Surrogate-model predictions (not simulated directly):

ML-r²SCAN+rVV10 run on C5H12N8O8 (I-4) finished: average electron effective mass = 11 m_0
ML-r2SCAN run on Hf8N6Zr (R-3) finished: intrinsic resistivity at 300 K = 49 μΩ-cm
ML-r²SCAN+rVV10 with HSE06 band edges run on orthorhombic SrSnO3 (001) with a hexagonal Hf5Si3 (10-10) overlayer (remark: this method failed a lab check) finished: Φ_Bn = -0.2 eV
ML-r2SCAN run on Pt3Tl–amorphous Al2O3 interface (remark: a learned potential made the glass) finished: unrelaxed interfacial separation energy per unit area = 0.7 J m⁻²